Task: estimate the ML-DFT-PBEsol result for Ru4In20YYb3 (Amm2).
Answer: intrinsic resistivity at 300 K 62 μΩ-cm

Q: What does ML-DFT-PBEsol give for TiSc3C4 (Cmmm)?
A: The intrinsic resistivity at 300 K is 13.4 μΩ-cm.

Task: estimate the ML-PBEsol + spin-orbit coupling result for Ag3Rb2 (Immm).
Answer: intrinsic resistivity at 300 K 17.1 μΩ-cm

Task: estimate the ML-DFT-r2SCAN result for Cu3InS4 (I-42m).
Answer: intrinsic resistivity at 300 K 28.0 μΩ-cm